Machine-learning estimates, not calculations

With ML-predicted r2SCAN+rVV10, we obtain for La(111) on Ta-ended TaN(0001) (ε-TaN structure) (remark: this method has passed no lab check, and failed one on pairs that react) a W_sep of 3.53 J/m^2.
Calculations on the cubic LuMg (110)/rhombohedral MgTiO3 (01-12) interface with ML-predicted r2SCAN+rVV10 (remark: this method failed a lab check: work of separation) yield a W_sep of 2.19 J/m^2.
Calculations on the orthorhombic Cr3C2 (001)/orthorhombic MgGeN2 (010) interface with ML-predicted r2SCAN+rVV10 (remark: this method failed a lab check: work of separation) yield a W_sep of 3.13 J/m^2.
Calculations on the NaCl-type KH (100)/cubic SrN2O6 (100) interface with ML-predicted r2SCAN+rVV10 yield a W_sep of 0.29 J/m^2.
Calculations on the tetragonal Pt2Si (101)/cubic Nb3Pt (100) interface with ML-predicted r2SCAN+rVV10 yield a W_sep of 3.77 J/m^2.
Calculations on Sn (100)/KBr (001) with ML-predicted r2SCAN+rVV10 (remark: this method failed a lab check: a work of adhesion's change between two substrates) yield a W_sep of 0.31 J/m^2.
With ML-predicted r2SCAN+rVV10, we obtain for the orthorhombic LaFeO3 (100)/α-CaF2 (110) interface a W_sep of 1.07 J/m^2.
Calculations on the β-Mn-type Mo3Al2C (110)/cubic SrZrO3 (110) interface with ML-predicted r2SCAN+rVV10 (remark: this method failed a lab check: work of separation) yield a W_sep of 1.82 J/m^2.
With ML-predicted r2SCAN+rVV10, we obtain for P6/mmm LaZn5(11-21) on I4/mmm Pr2O2Te(101) (remark: this method failed a lab check: work of separation) a W_sep of 1.12 J/m^2.
Calculations on Pnma MoGe2(001) on Fm-3m K2O(110) with ML-predicted r2SCAN+rVV10 (remark: this method failed a lab check: work of separation) yield a W_sep of 1.38 J/m^2.
Calculations on the orthorhombic CrB (021)/cubic LaN (100) interface with ML-predicted r2SCAN+rVV10 (remark: this method failed a lab check: work of separation) yield a W_sep of 3.49 J/m^2.
Calculations on Fd-3m YPt2(110) on I-42m Cu2ZnGeS4(001) with ML-predicted r2SCAN+rVV10 (remark: this method failed a lab check: work of separation) yield a W_sep of 1.87 J/m^2.
Calculations on the cubic Rb2Se (111)/trigonal MgO2H2 (0001) interface with ML-predicted r2SCAN+rVV10 yield a W_sep of 0.32 J/m^2.
With ML-predicted r2SCAN+rVV10, we obtain for Tl (0001)/BeAl2O4 (101) (remark: this method failed a lab check: a work of adhesion's change between two substrates) a W_sep of 0.64 J/m^2.
With ML-predicted r2SCAN+rVV10, we obtain for R-3m B13C2(01-12) on Pm-3m TlCl(100) (remark: this method failed a lab check: work of separation) a W_sep of 0.75 J/m^2.
Calculations on the hexagonal C (0001)/tetragonal Cu2HgGeS4 (110) interface with ML-predicted r2SCAN+rVV10 (remark: this method failed a lab check: work of separation) yield a W_sep of 0.25 J/m^2.
With ML-predicted r2SCAN+rVV10, we obtain for R-3m CaUO4(01-12) on Fm-3m KF(100) a W_sep of 0.26 J/m^2.
With ML-predicted r2SCAN+rVV10, we obtain for the cubic Nb3Ge (110)/B2 HoHg (110) interface a W_sep of 3.09 J/m^2.
With ML-predicted r2SCAN+rVV10, we obtain for the B2 HoHg (100)/orthorhombic perovskite SrNbO3 (010) interface a W_sep of 2.71 J/m^2.
With ML-predicted r2SCAN+rVV10, we obtain for P4/nmm LaCuOS(001) on Ibam Na3AgO2(001) a W_sep of 1.75 J/m^2.
With ML-predicted r2SCAN+rVV10, we obtain for Fm-3m AgBr(111) on R-3m NiBr2(0001) a W_sep of 0.25 J/m^2.
Calculations on the rhombohedral Bi2Te2S (0001)/tetragonal La2O2Te (102) interface with ML-predicted r2SCAN+rVV10 yield a W_sep of 0.4 J/m^2.
Calculations on the half-Heusler YNiSb (110)/rhombohedral RbSmO2 (10-14) interface with ML-predicted r2SCAN+rVV10 yield a W_sep of 0.98 J/m^2.
Calculations on Ir (111)/ZrSi2 (001) with ML-predicted r2SCAN+rVV10 (remark: this method has passed no lab check, and failed one on pairs that react) yield a W_sep of 4.33 J/m^2.
With ML-predicted r2SCAN+rVV10, we obtain for I4/mcm Mo5Ge3(110) on P4/mmm TlAlF4(001) (remark: this method failed a lab check: work of separation) a W_sep of 0.46 J/m^2.
With ML-predicted r2SCAN+rVV10, we obtain for the fcc Cu (100)/orthorhombic SiS2 (110) interface (remark: this method failed a lab check: work of separation) a W_sep of 0.46 J/m^2.
Calculations on the orthorhombic Pb2OClF (010)/cubic PtP2 (100) interface with ML-predicted r2SCAN+rVV10 yield a W_sep of 0.73 J/m^2.
Calculations on Mo (110)/V-terminated VB2 (0001) with ML-predicted r2SCAN+rVV10 (remark: this method has passed no lab check, and failed one on pairs that react) yield a W_sep of 6.13 J/m^2.
With ML-predicted r2SCAN+rVV10, we obtain for the antifluorite Rh2P (110)/C15 PrPt2 (110) interface a W_sep of 3.11 J/m^2.
With ML-predicted r2SCAN+rVV10, we obtain for the hexagonal V2AlC (0001)/B2 SmRh (110) interface a W_sep of 3.66 J/m^2.
Calculations on the cubic Ca (111)/orthorhombic CaTi2O4 (010) interface with ML-predicted r2SCAN+rVV10 yield a W_sep of 1.79 J/m^2.
With ML-predicted r2SCAN+rVV10, we obtain for Tl (0001)/Bi2O3 (010) (remark: this method failed a lab check: a work of adhesion's change between two substrates) a W_sep of 0.48 J/m^2.